Surrogate-model predictions

We ran ML-estimated r2SCAN+rVV10 on LuRh2(100) on top of Hf3Ge(100) and found that its work per unit area to separate the interface into two free surfaces is 4.72 J/m^2. We ran ML-estimated r2SCAN+rVV10 on RbHoS2(10-14) on top of NbFeSb(110) and found that its work per unit area to separate the interface into two free surfaces is 1.12 J/m^2. When BaPd(111) on top of CaMg2N2(0001) is calculated with ML-estimated r2SCAN+rVV10 (remark: this method failed a lab check: work of separation), the work per unit area to separate the interface into two free surfaces is 0.8 J/m^2. When bcc W(110) on top of LaP(100) is calculated with ML-estimated r2SCAN+rVV10 (remark: this method failed a lab check: work of separation), the work per unit area to separate the interface into two free surfaces is 2.62 J/m^2. We ran ML-estimated r2SCAN+rVV10 on WSi2(001) on top of Ag2BaSnSe4(001) (remark: this method failed a lab check: work of separation) and found that its work per unit area to separate the interface into two free surfaces is 1.16 J/m^2. When ZrNi3(10-10) on top of In4Se3(100) is calculated with ML-estimated r2SCAN+rVV10 (remark: this method failed a lab check: work of separation), the work per unit area to separate the interface into two free surfaces is 2.47 J/m^2. We ran ML-estimated r2SCAN+rVV10 on Im-3m Ta(110) on I4/m Nb5Te4(110) and found that its work per unit area to separate the interface into two free surfaces is 2.3 J/m^2. We ran ML-estimated r2SCAN+rVV10 on Cmcm TiSi2(010) on Pm-3m ZrRu(110) and found that its work per unit area to separate the interface into two free surfaces is 3.87 J/m^2. When Mg(10-10) on top of NdAlO3(0001) is calculated with ML-estimated r2SCAN+rVV10 (remark: this method failed a lab check: work of separation), the work per unit area to separate the interface into two free surfaces is 1.22 J/m^2. We ran ML-estimated r2SCAN+rVV10 on Cd(0001) on a shcherbinaite-type V2O5(001) substrate (remark: this method failed a lab check: a work of adhesion's change between two substrates) and found that its reversible work per unit area to separate the interface into two free surfaces is 0.63 J/m^2. When Al(001) on Ni2B(112) (CuAl2 structure) is calculated with ML-estimated r2SCAN+rVV10 (remark: this method has passed no lab check, and failed one on pairs that react), the reversible work per unit area to separate the interface into two free surfaces is 3.84 J/m^2. When Im-3m W(110) on Pmmn TaNi3(100) is calculated with ML-estimated r2SCAN+rVV10, the work per unit area to separate the interface into two free surfaces is 5.27 J/m^2. We ran ML-estimated r2SCAN+rVV10 on Be(0001) on top of Fe3O4(100) and found that its work per unit area to separate the interface into two free surfaces is 2.08 J/m^2. When YCrO3(001) on top of Bi2Al4O9(010) is calculated with ML-estimated r2SCAN+rVV10, the work per unit area to separate the interface into two free surfaces is 0.86 J/m^2. When Ru2B3(10-12) on top of NdSb(100) is calculated with ML-estimated r2SCAN+rVV10, the work per unit area to separate the interface into two free surfaces is 2.39 J/m^2. We ran ML-estimated r2SCAN+rVV10 on Ni3P(101) on top of Ni3Ge(111) and found that its work per unit area to separate the interface into two free surfaces is 3.34 J/m^2. When PrB6(111) on top of Ti3O(0001) is calculated with ML-estimated r2SCAN+rVV10, the work per unit area to separate the interface into two free surfaces is 3.69 J/m^2. We ran ML-estimated r2SCAN+rVV10 on Tl(10-11) on top of MoP(10-11) and found that its work per unit area to separate the interface into two free surfaces is 1.81 J/m^2. When NbB2(10-11) on top of CoGe2(201) is calculated with ML-estimated r2SCAN+rVV10, the work per unit area to separate the interface into two free surfaces is 2.69 J/m^2. When Bi2Te2S(0001) on top of CdF2(111) is calculated with ML-estimated r2SCAN+rVV10, the work per unit area to separate the interface into two free surfaces is 0.28 J/m^2. We ran ML-estimated r2SCAN+rVV10 on Ta(110) on a monazite-type LaPO4(010) substrate (remark: this method failed a lab check: a work of adhesion's change between two substrates) and found that its reversible work per unit area to separate the interface into two free surfaces is 0.93 J/m^2. When Nd(0001) on top of TbTe(100) is calculated with ML-estimated r2SCAN+rVV10, the work per unit area to separate the interface into two free surfaces is 1.45 J/m^2. When NbP(103) on top of YGa2(0001) is calculated with ML-estimated r2SCAN+rVV10, the work per unit area to separate the interface into two free surfaces is 2.87 J/m^2. When Ru(10-10) on top of TiSe(10-10) is calculated with ML-estimated r2SCAN+rVV10, the work per unit area to separate the interface into two free surfaces is 3.33 J/m^2. We ran ML-estimated r2SCAN+rVV10 on NbB(001) on top of Pd3S(110) and found that its work per unit area to separate the interface into two free surfaces is 4.11 J/m^2. When hexagonal Co(0001) on top of δ-NbN(100) is calculated with ML-estimated r2SCAN+rVV10, the work per unit area to separate the interface into two free surfaces is 2.93 J/m^2. When Nb3B4(001) on top of Ag2MoO4(110) is calculated with ML-estimated r2SCAN+rVV10 (remark: this method failed a lab check: work of separation), the work per unit area to separate the interface into two free surfaces is 2.8 J/m^2. We ran ML-estimated r2SCAN+rVV10 on P4/mmm MnIr(101) on I4/m Ti5Se4(110) and found that its work per unit area to separate the interface into two free surfaces is 2.02 J/m^2. We ran ML-estimated r2SCAN+rVV10 on HfRu(111) on top of Fe3Si(111) and found that its work per unit area to separate the interface into two free surfaces is 4.42 J/m^2. We ran ML-estimated r2SCAN+rVV10 on P63/mmc Ti2AlN(0001) on Pm-3m TaIr3(111) and found that its work per unit area to separate the interface into two free surfaces is 5.77 J/m^2. When ScAlN2(110) [wurtzite (10-10)] on top of TlBr(110) is calculated with ML-estimated r2SCAN+rVV10, the work per unit area to separate the interface into two free surfaces is 0.93 J/m^2. When PdCoO2(01-15) on top of LaZn5(0001) is calculated with ML-estimated r2SCAN+rVV10, the work per unit area to separate the interface into two free surfaces is 2.96 J/m^2.